Rough figures, taken from calculations and perturbed at random

Compound  Space group  Case  Theory  Remark  Result
monoclinic HfO2  P21/c  Mg on Hf's site next to Si on Hf's site  approximate HSE06  some electrons of Mg_Hf–Si_Hf(-3) may be the host's own; some electrons of Mg_Hf–Si_Hf(-4) may be the host's own; Mg_Hf–Si_Hf(-4) may not be converged  charge-state transition level (4−/3−) referenced to the VBM 5.66 eV
4H-carborundum  -  Si-Si pair (Si<sub>C</sub>–Si<sub>C</sub>)  approximate HSE06  -  charge-state transition level (+/2+) referenced to the VBM 0.86 eV
alpha-aluminum(III) oxide  -  N-N pair (N<sub>O</sub>–N<sub>O</sub>)  approximate HSE06  -  charge-state transition level (2−/−) referenced to the VBM 3.76 eV
A-type lanthanum sesquioxide  -  F-N pair (F<sub>O</sub>–N<sub>O</sub>)  approximate HSE06  the host may rearrange around F_O–N_O(+5); F_O–N_O(+5) may not be converged; F_O–N_O(+3) has rearranged away from the named sites; the host may rearrange around F_O–N_O(+3)  charge-state transition level (3+/5+) referenced to the VBM 1.52 eV
β-Ga2O3  C2/m  Li on Ga's site next to N on O's site  approximate HSE06  -  charge-state transition level (0/+) referenced to the VBM 2.81 eV
β-trisilicon tetranitride  -  Hf-vacancy pair (Hf<sub>Si</sub>–V<sub>N</sub>)  approximate HSE06  -  charge-state transition level (3−/2−) referenced to the VBM 5.38 eV
monoclinic zirconium(IV) oxide  P2<sub>1</sub>/c  Ti-F pair (Ti<sub>Zr</sub>–F<sub>i</sub>)  approximate HSE06  Ti_Zr–F_i can rearrange into a lower defect  charge-state transition level (2−/−) referenced to the VBM 3.94 eV
cubic scandium sesquioxide  Ia-3  F-Zr pair (F<sub>O</sub>–Zr<sub>Sc</sub>)  approximate HSE06  -  charge-state transition level (2−/−) referenced to the VBM 5.74 eV
rutile germanium(IV) oxide  P4<sub>2</sub>/mnm  Al-vacancy pair (Al<sub>Ge</sub>–V<sub>O</sub>)  approximate HSE06  -  charge-state transition level (−/+) referenced to the VBM 3.59 eV
bixbyite yttrium sesquioxide  -  oxygen–yttrium divacancy (V<sub>O</sub>–V<sub>Y</sub>)  approximate HSE06  -  charge-state transition level (2−/−) referenced to the VBM 4.55 eV
bixbyite diindium trioxide  Ia-3  Si-Zn pair (Si<sub>In</sub>–Zn<sub>In</sub>)  approximate HSE06  the host may rearrange around Si_In–Zn_In(+2)  charge-state transition level (+/2+) referenced to the VBM 0.57 eV
indium gallium zinc oxide (InGaZnO<sub>4</sub>)  P2/m  Al-vacancy pair (Al<sub>Ga</sub>–V<sub>In</sub>), an ordered alloy  approximate HSE06  Al_Ga–v_In(-2) can rearrange into a lower defect; Al_Ga–v_In can rearrange into a lower defect  charge-state transition level (3−/2−) referenced to the VBM 1.42 eV